Output of a DFT surrogate (not calculations)

* Ti₃GeO₈ (I4̄2m, #121): ML-r2SCAN αe 2.7
* C₁₂H₈CuN₁₀ (P2₁/c, #14): ML-r2SCAN αe 8
* BaLaAgSeS₂ (Cmcm, #63): ML-r²SCAN+rVV10 and r²SCAN αe 2.3
* Ge2SO4 (P21): ML-r2SCAN αe 3.5
* Sr₂NiC₈O₄ (Cm, #8): ML-r2SCAN αe 3.6
* Al₅In₆Ga₉O₃₀ (Pbam, #55): ML-r2SCAN αe 1.4
* LaSbTe₃ (P2₁/m, #11): ML-r²SCAN+rVV10 and r²SCAN αe 0.7
* ZrNb(PO4)3 (R3c): ML-r2SCAN αe 6
* Ba2(NO3)(OH)3 (Pmm2): ML-r2SCAN αe 12
* AgMg₂InS₄ (Cm, #8): ML-r²SCAN+rVV10 and r²SCAN αe 0.7
* CaSc2O4 (P1): ML-r2SCAN αe 3.3
* SrYNaSe₂S (Cmcm, #63): ML-r2SCAN αe 2.2
* BaMg₃Se₄ (P6₃/mmc, #194): ML-r²SCAN+rVV10 and r²SCAN αe 1.6
* K₆O(SeO₄)₂ (Fm3̄m, #225): ML-r2SCAN αe 4
* TlSr₂RhNb₂O₉ (P3̄m1, #164): ML-r2SCAN αe 1.6
* Zr₃SiO₈ (I4̄2m, #121): ML-r2SCAN αe 3.1